Estimates, from a fitted model

Columns: ML-estimated highest optical mode frequency [THz]; ML-estimated mean atomic volume [Å³]
CuMoO₂ (space group R3̄m) = 22.2, 11.84
Ca₀.₉Ba₀.₁ = 5.11, 45.1
MnTeAu = 5.49, 23.4
NiTePb2O6 = 21.9, 12.71
Be₆Zn₅Te₁₁ = 14.0, 24.8
AgVSF₄ = 21.9, 14.97
B₆NbRh₂ = 25.5, 9.04
Ba2NiSO6 = 31.7, 13.95